Learned estimates of DFT results for known or invented materials (not first-principles results)

With ML-HSE06, we obtain for Zr3Ti10In3Se2S8 in I4mm a predicted electronic band gap of 0.00 eV.

Calculations on NaRaN in Pnma with ML-G0W0 with spin-orbit coupling yield a predicted electronic band gap of 0.94 eV.

Calculations on C20H10F2P2O2 in P-1 with ML-HSE06 yield a predicted electronic band gap of 3.41 eV.

With ML-HSE06, we obtain for SrSn3Te4 in Pm a predicted electronic band gap of 0.65 eV.